Learned estimates of DFT results for materials that may not exist:

ML-HSE06 + spin-orbit coupling run on AlxGa1−xP (x = 0.75)/Al0.125Ga0.875As0.875Sb0.125 heterojunction grown on GaP0.5Sb0.5(001) (remark: this method failed a lab check) finished: valence band offset (first layer relative to the second layer) = -0.72 eV
an ML model of the study of adsorption in HSE06+D4 (starting from r2SCAN's structures) run on CaBi2O4 (space group R-3m, no. 166), (01-12) slab finished: HSE06-D4 Ead of O = 3.06 eV